Estimates, from a fitted model

compound | ML-estimated thermal conductivity [W/(cm K)]
Eu$_2$Sc 0.0314
ErPtSb 0.0317
NaBiTeCl2 0.0060
Na$_{2}$GeS$_{2}$ 0.0133
FeSnS$_{3}$ 0.0254
Sr$_{3}$LaCd$_{6}$As$_{7}$ 0.0160
BaAg$_{2}$ZrTe$_{4}$ [No. 23] 0.0052
ZnSnP1.31As0.69 0.0349
Mg$_{2}$SiSb$_{2}$ 0.0279
ErScO3 0.0278
BaAl$_{2}$GeSe$_{6}$ 0.0069
LaAgCdP$_{2}$ [No. 156] 0.0186
ZnSb$_{2}$Si 0.128
KAlTe$_{2}$ 0.0121
Tl$_{2}$CdSiS$_{4}$ 0.0056
Sm$_{2}$Se$_{3}$MoO$_{12}$ 0.0134
Li2SrV2CoSe8 [P21/c] 0.0077
Sr$_{5}$Ga$_{2}$Sb$_{6}$ 0.0109
Sr2Al2Fe2WO11 0.0258
Sc$_{0.82}$Yb$_{0.18}$BO$_{3}$ 0.084
LuTl$_{2}$BiSe$_{4}$ 0.0061
Ca$_{4}$LuAl$_{3}$O$_{10}$ 0.0225
CsPSe3 0.0078
Fe$_{1.49}$Mo$_{0.51}$O$_{3}$ [No. 206] 0.0291